Predictions of a model fitted to DFT for real and hypothetical materials (not calculations):

Calculations on Rb2PbAt2Cl2 [#139] with ML-r2SCAN+rVV10 yield an electron effective mass m* of 0.36 m₀.

With ML-r2SCAN, we obtain for Ba12Ga10B4O33 [#5] an electron effective mass m* of 0.49 m₀.

With ML-r2SCAN, we obtain for ordered Mg3CuTe0.5Se2.5 [#2] an electron effective mass m* of 0.256 m₀.

With ML-r2SCAN+rVV10, we obtain for Y4Ta3C3SeS2N11 [#8] an electron effective mass m* of 1.13 m₀.